Q: What does ML-r2SCAN+rVV10 with HSE06 band edges give for N_Se in orthorhombic BaCa₂MnSe₄ (Cmcm, #63) (remark: further charges may be stable)?
A: The (0/1-) level relative to the valence band maximum is 0.8 eV.

Task: estimate the ML-HSE06 result for NaTlBr2 (P4/mmm).
Answer: predicted band gap 2.5 eV

Task: estimate the ML-r2SCAN+rVV10 result for HfSbSe4 (C2/m).
Answer: predicted band gap 0.0 eV

Q: What does ML-PBEsol give for hexagonal ScAgAl (P6₃/mmc, #194)?
A: The intrinsic resistivity at 300 K is 25 μΩ-cm.

Q: What does ML-r2SCAN+rVV10 give for 1L-GaSe on a PtTe electrode?
A: The unrelaxed separation energy per unit area is 0.3 J/m^2.

Q: What does ML-r2SCAN give for Sr2Pd3O8 (P21/m) (remark: without LO-TO splitting)?
A: The highest optical phonon frequency at Γ is 634 cm⁻¹.

Q: What does ML-HSE06+SOC give for the AlₓGa₁₋ₓSb (x = 0.75)/Ge interface (substrate: GaAs(110)) (remark: this method failed a lab check)?
A: The CBO (Ge − Al₀.₇₅Ga₀.₂₅Sb) is 0.3 eV.

Task: estimate the ML-r2SCAN result for Ga in W at 500 K.
Answer: grain-boundary segregation free energy ΔG_seg -1.0 eV

Task: estimate the ML-r2SCAN+rVV10 result for 1L-WSi₂N₄ on a Pd(111) electrode.
Answer: unrelaxed separation energy per unit area 0.6 J/m^2

Q: What does ML-r2SCAN+rVV10 with HSE06 band edges give for F-43m ScPtSb(110) on F-43m TbNiSb(110) (remark: 4f levels left out)?
A: The VBO (ScPtSb − TbNiSb) is 0.4 eV.

Task: estimate the ML-HSE06+SOC result for the Hg₀.₆₂₅Zn₀.₃₇₅S₀.₈₁₂₅Te₀.₁₈₇₅/Zn₀.₀₆₂₅Cd₀.₅Mg₀.₄₃₇₅S interface (substrate: Zn₀.₀₆₂₅Cd₀.₉₃₇₅S(110)) (remark: this method failed a lab check).
Answer: CBO (Zn₀.₀₆₂₅Cd₀.₅Mg₀.₄₃₇₅S − Hg₀.₆₂₅Zn₀.₃₇₅S₀.₈₁₂₅Te₀.₁₈₇₅) 1.0 eV

Task: estimate the ML-r2SCAN result for triclinic Rb₄La₂BiSbF₁₆ (P1, #1).
Answer: bulk modulus K 45 GPa